Estimates for ideal, clean interfaces

formula; method; remark; work of separation [J/m²]
P6_3/mmc Ti3SiC2(0001)/Fd-3m NdPt2(111) interface; ML-r²SCAN+rVV10; -; 4.23
P63/mmc Tb(10-10) on Fm-3m SrS(100); ML-r²SCAN+rVV10; this method failed a lab check: work of separation; 0.69
I4/mcm Ir3Si(101) on R-3c AlF3(01-12); ML-r²SCAN+rVV10; this method failed a lab check: work of separation; 0.4
I4/mmm La2BiO2(101) on Fdd2 Y3Ge5(001); ML-r²SCAN+rVV10; -; 1.38
P4_2/mnm RuO2(100)/P-1 CaGe2O5(100) interface; ML-r²SCAN+rVV10; this method failed a lab check: work of separation; 1.21
I4/mcm Zr2Ni(110)/Pm-3m LaB6(111) interface; ML-r²SCAN+rVV10; -; 2.99
P4/mmm MnPt(001)/Fm-3m Rh(110) interface; ML-r²SCAN+rVV10; -; 4.85
Pm-3m CsPbBr3(110) on P213 RuSi(110); ML-r²SCAN+rVV10; -; 0.71
I4/mcm Ta5Si3(110) on P4/mmm TiAl(101); ML-r²SCAN+rVV10; -; 3.86
P6/mmm SrAg5(0001)/Pm-3m LaPd3(100) interface; ML-r²SCAN+rVV10; -; 2.78
I4_1/amd Sn(100)/C2/m As2Te3(201) interface; ML-r²SCAN+rVV10; this method failed a lab check: work of separation; 0.4
Bi(0001)/N-ended Ti3AlN(001) (antiperovskite type); ML-r²SCAN+rVV10; this method has passed no lab check, and failed one on pairs that react; 1.45
Pm-3m LuMg(100) on P63/mmc Lu(10-10); ML-r²SCAN+rVV10; -; 2.25
Cmcm LaRh(001)/Fm-3m BaO(100) interface; ML-r²SCAN+rVV10; this method failed a lab check: work of separation; 0.91
Pnma NiGe(101)/Pnnm NiSb2(010) interface; ML-r²SCAN+rVV10; -; 1.71
I4/mmm In(001)/Im-3m Fe(110) interface; ML-r²SCAN+rVV10; -; 2.53
Pnma SrCaGe(100) on F-43m BAs(100); ML-r²SCAN+rVV10; -; 1.51
Fm-3m Ir(111)/Fd-3m NdPt2(100) interface; ML-r²SCAN+rVV10; -; 3.77
I4/mcm Nb5Si3(100)/Pnma TiSi(210) interface; ML-r²SCAN+rVV10; -; 3.57
Fm-3m Ag(111)/Cmc2_1 WP2(111) interface; ML-r²SCAN+rVV10; -; 1.77
R-3m KTbS2(10-14)/Fm-3m LiH(100) interface; ML-r²SCAN+rVV10; -; 0.39
I4/mcm CuAl2(110) on P63mc CdSe(10-10); ML-r²SCAN+rVV10; this method failed a lab check: work of separation; 0.96
F-43m GaP(111)B/Cmcm AgCuS(001) interface; ML-r²SCAN+rVV10; -; 2.11
Fm-3m RbF(100)/Pm-3m UO3(110) interface; ML-r²SCAN+rVV10; -; 0.65